Estimates from a network trained on simulations (not simulated directly).

| Crystal | Space group | Theory | Refractive index at 589 nm (across c) |
|---|---|---|---|
| SrHgSbF | P4/nmm, #129 | ML-r²SCAN shifted to the HSE06 gap | 4.22 |
| Li6CrO5Cl | P3_221, #154 | ML-r²SCAN+U shifted to the HSE06 gap | 1.80 |